Estimated by a model fitted to DFT

ML-predicted HSE06 gives a single Si atom replacing Hf as a nearest neighbour of Nb substituting for Hf in polar orthorhombic HfO2 (remark: shallow levels aren't counted) a position of the -5/-6 level above the VBM of 6.06 eV.